- monoclinic Na4 O8 Pd3 Rh1 (C2/m): ML-DFT-r2SCAN Drude plasma frequency 0.94 eV
- orthorhombic Co1 Mn1 Si3 (Pbcn): ML-r2SCAN+rVV10 formation enthalpy -0.30 eV/atom
- Fm-3m PbS(111) on R-3m NaTbS2(0001): ML-r2SCAN+rVV10 with HSE06 band edges (remark: 4f levels left out) valence band offset of the film with respect to the substrate 1.79 eV
- CaGe3Se6 (R3), (0001) surface: ML-r2SCAN+rVV10 specific surface energy 0.16 J/m²
- B6AsP5 (P3m1), B migration by the vacancy mechanism, path: the easiest: ML-r2SCAN+rVV10 on a learned potential's paths activation barrier for hopping 3.25 eV
- Zr3V on HfO2, with 2 O/nm² at the interface: ML-DFT-r2SCAN (remark: a learned potential made the glass) work of separation W_sep without relaxation 3.80 J/m²
- Zr in hcp Co at 750 K: ML-DFT-r2SCAN Gibbs free energy of grain boundary segregation -0.89 eV
- amorphous Ta54Bi29Si17 oxide: ML-r2SCAN with HSE06's shift (remark: a learned potential made the glass; this method failed a lab check) predicted optical band gap Eg from the Tauc plot 4.38 eV
- orthorhombic Al1 Au1 Hf1 Zn2 (Imm2): ML-DFT-r2SCAN predicted band gap 0.00 eV
- tetragonal Al1 In1 Li2 Te4 (I-4): ML-DFT-r2SCAN average lattice thermal conductivity κL at 300 K without isotope scattering (Boltzmann transport equation, r2SCAN) 4.8 W/m·K
- hexagonal Ca2 Cs1 Sb3 Zn2 (P63/mmc): ML-r2SCAN+rVV10 predicted band gap 0.28 eV
- monoclinic Ag2 Cd1 Se3 Si1 Te1 (Cm), Sr_Ag defect: ML-DFT-HSE06 (remark: further charges may be stable) ε(+1/0) − Ev 1.17 eV
- P41212 SiO2(001) on P-31m PbSb2O6(11-20): ML-r2SCAN+rVV10 with HSE06 band edges valence band offset of the film with respect to the substrate -1.51 eV
- crystalline Nb3MoC4 on HfSiO4: ML-DFT-r2SCAN (remark: a learned potential made the glass; this method failed a lab check) effective work function 4.48 eV
- Ti2Ni2GaSb (I-42d), (101) surface, from the bulk band edges: ML-DFT-HSE06 valence band maximum below the vacuum level 4.49 eV
- orthorhombic Sb1 Sc1 Zr1 (Pnma), (210)-oriented surface: ML-DFT-r2SCAN workfunction 3.71 eV